Properties predicted by machine learning for materials that may not exist:

crystal & space group & method & result \\
\hline
Sr4Ir2Ag & Cm & ML-DFT-r2SCAN & E_f -0.2 eV/atom \\
Mo2InLaO8 & P-3m1 & ML-DFT-HSE06 & estimated band gap 4.1 eV \\